Q: What does an ML model of a learned potential give for amorphous Si74Sr26 oxide?
A: The specific mass is 2.86 g/cc.

Q: What does ML-DFT-r2SCAN give for Sr₉In₄P₂Se₁₈ (Pc)?
A: The formation energy from the elements is -1.52 eV per atom.

Task: estimate the ML-r2SCAN+rVV10 result for Nb(110) on a rock salt-type TaC(001) substrate (remark: this method failed a lab check).
Answer: separation work 3.67 J m-2

Q: What does ML-HSE06 + spin-orbit coupling give for Al0.625Ga0.375As0.75Sb0.25/Al0.4375Ga0.5625As0.75P0.25 on GaAs(001) (remark: this method failed a lab check)?
A: The conduction band lineup (Al₀.₄₃₇₅Ga₀.₅₆₂₅As₀.₇₅P₀.₂₅ measured from Al₀.₆₂₅Ga₀.₃₇₅As₀.₇₅Sb₀.₂₅) is 0.03 eV.